These calculated values have been blurred a little, so none is exact

[approximate HSE06 hybrid DFT] monoclinic hafnium dioxide, Ba at the Hf position paired with N at the O position (BaHf–NO) (remark: Ba_Hf–N_O(0) has rearranged away from the named sites; the host may rearrange around Ba_Hf–N_O(0); the host may rearrange around Ba_Hf(0)): association energy (neutral defects, isolated defects minus complex) = 2.83 eV
[approximate HSE06 hybrid DFT] w-aluminium nitride, Be at the Al position paired with C at the N position (BeAl–CN): association energy ((Be_{Al}-C_{N})′′ formed from Be_{Al}′ + C_{N}′, isolated defects minus complex) = -1.2 eV
[approximate HSE06 hybrid DFT] wurtzite gallium(III) nitride, Sc at the Ga position paired with Sn at the Ga position (ScGa–SnGa): association energy (neutral defects, isolated defects minus complex) = 0.22 eV
[approximate HSE06 hybrid DFT] HfZrO4 in Pc, C on O's site next to C on O's site, an ordered alloy (remark: a level of C_O–C_O may be missing): association energy ((C_{O}-C_{O})^{••••} formed from C_{O}^{••} + C_{O}^{••}, isolated defects minus complex) = 4.11 eV
[approximate HSE06 hybrid DFT] alpha-SnO in P4/nmm, Ga on Sn's site next to a vacancy of Sn: association energy (n-type limit, EF = Ec, isolated defects minus complex) = 0.25 eV
[approximate HSE06 hybrid DFT] cubic diamond (carbon), As at a substitutional site paired with O at a substitutional site (AsC–OC) (remark: As_C–O_C(0) has rearranged away from the named sites): association energy (EF = Ev + Eg/2, isolated defects minus complex) = 1.99 eV
[approximate HSE06 hybrid DFT] zinc-blende InP in F-43m, Si on In's site next to a vacancy of In (remark: Si_In–v_In can rearrange into a lower defect; v_In can rearrange into a lower defect): association energy ((Si_{In}-Va_{In})′′ formed from Si_{In}^{•} + Va_{In}′′′, isolated defects minus complex) = 0.72 eV
[approximate HSE06 hybrid DFT] 2H-WS2 in P63/mmc, Cl on S's site next to a vacancy of S: association energy ((Cl_{S}-Va_{S})^{×} formed from Cl_{S}^{•} + Va_{S}′, isolated defects minus complex) = 0.75 eV